crystal	space group	functional	effective mass of a hole (m*h) [m₀]
Cs5K2Mn2NbCl14	C2/m	ML-r2SCAN+U+rVV10	16.6